Machine-learning estimates, not calculations

Fm-3m Pd(110) on Pm-3m BaNbO3(100) was studied in estimated r2SCAN+rVV10, where its ideal work of separation (W_sep) equals 2.63 J m⁻².

a film of cubic ZnAl2O4(100) on cubic GaAs(100) was studied in estimated r2SCAN+rVV10, where its ideal work of separation (W_sep) equals 2.21 J m⁻².